Properties predicted by machine learning for possibly hypothetical materials (not simulated directly).

Calculations on SrZrO3/Ba0.5Sr0.5Hf0.75Sn0.25O3 on BaSnO3(001) with an ML model of a dielectric-dependent hybrid + spin-orbit coupling (remark: this method failed a lab check) yield a band offset VBM(SrZrO3) − VBM(Ba0.5Sr0.5Hf0.75Sn0.25O3) of 0.04 eV.

Calculations on SrZrO3/LaGaO3 on BaSnO3(001) with an ML model of a dielectric-dependent hybrid + spin-orbit coupling (remark: this method failed a lab check) yield a band offset VBM(SrZrO3) − VBM(LaGaO3) of -0.56 eV.

With an ML model of a dielectric-dependent hybrid + spin-orbit coupling, we obtain for the interface of β-Ga2O3 with β-Al0.25Ga1.75O3, strained to β-AlIn0.25Ga0.75O3 (−201) (remark: this method failed a lab check) a band offset VBM(β-Ga2O3) − VBM(β-Al0.25Ga1.75O3) of 0.01 eV.

With an ML model of a dielectric-dependent hybrid + spin-orbit coupling, we obtain for the interface of β-Al0.5Ga1.5O3 with β-Al0.25In0.25Ga1.5O3, strained to β-Al1.5In0.25Ga0.25O3 (001) (remark: this method failed a lab check) a band offset VBM(β-Al0.5Ga1.5O3) − VBM(β-Al0.25In0.25Ga1.5O3) of -0.04 eV.

With an ML model of a dielectric-dependent hybrid + spin-orbit coupling, we obtain for the interface of PbZr0.25Ge0.75O3 with KTa0.75Nb0.25O3, strained to CaZr0.5Ge0.5O3 (001) (remark: this method failed a lab check) a band offset VBM(PbZr0.25Ge0.75O3) − VBM(KTa0.75Nb0.25O3) of 0.93 eV.

Calculations on the interface of β-AlIn0.5Ga0.5O3 with β-Al1.5In0.25Ga0.25O3, strained to β-Ga2O3 (010) with an ML model of a dielectric-dependent hybrid + spin-orbit coupling (remark: this method failed a lab check) yield a band offset VBM(β-AlIn0.5Ga0.5O3) − VBM(β-Al1.5In0.25Ga0.25O3) of 0.13 eV.

With an ML model of a dielectric-dependent hybrid + spin-orbit coupling, we obtain for the interface of K0.5Ag0.5NbO3 with SrSnO3, strained to AgNbO3 (001) (remark: this method failed a lab check) a band offset VBM(K0.5Ag0.5NbO3) − VBM(SrSnO3) of 1.10 eV.

Calculations on the interface of β-Al1.5Ga0.5O3 with β-AlIn0.5Ga0.5O3, strained to β-Bi2O3 (010) with an ML model of a dielectric-dependent hybrid + spin-orbit coupling (remark: this method failed a lab check) yield a band offset VBM(β-Al1.5Ga0.5O3) − VBM(β-AlIn0.5Ga0.5O3) of -0.12 eV.

With an ML model of a dielectric-dependent hybrid + spin-orbit coupling, we obtain for KTaO3/SrTi0.75Ge0.25O3 on KTaO3(001) (remark: this method failed a lab check) a band offset VBM(KTaO3) − VBM(SrTi0.75Ge0.25O3) of -0.37 eV.

Calculations on the interface of β-In0.25Ga1.75O3 with β-AlIn0.5Ga0.5O3, strained to β-AlGaO3 (010) with an ML model of a dielectric-dependent hybrid + spin-orbit coupling (remark: this method failed a lab check) yield a band offset VBM(β-In0.25Ga1.75O3) − VBM(β-AlIn0.5Ga0.5O3) of 0.00 eV.

With an ML model of a dielectric-dependent hybrid + spin-orbit coupling, we obtain for the interface of NaNbO3 with Sr0.5Ca0.5Hf0.5Sn0.5O3, strained to AgTaO3 (001) (remark: this method failed a lab check) a band offset VBM(NaNbO3) − VBM(Sr0.5Ca0.5Hf0.5Sn0.5O3) of 0.61 eV.

Calculations on the interface of KNbO3 with PbSnO3, strained to K0.5Na0.5TaO3 (001) with an ML model of a dielectric-dependent hybrid + spin-orbit coupling (remark: this method failed a lab check) yield a band offset VBM(KNbO3) − VBM(PbSnO3) of -0.48 eV.